Output of a DFT surrogate for real and hypothetical materials (not calculations).

ML-r²SCAN run on CuTi–a-SiO2 interface (remark: a learned potential made the glass; this method failed a lab check) finished: effective work function = 3.93 eV
ML-r²SCAN run on Nb3W–a-Al2O3 interface (remark: a learned potential made the glass; this method failed a lab check) finished: effective work function = 3.88 eV
ML-r²SCAN run on FeLu–a-Al2O3 interface (remark: a learned potential made the glass; this method failed a lab check) finished: effective work function = 3.40 eV
ML-r²SCAN run on Pt3Ca–a-Al2O3 interface (remark: a learned potential made the glass; this method failed a lab check) finished: effective work function = 3.94 eV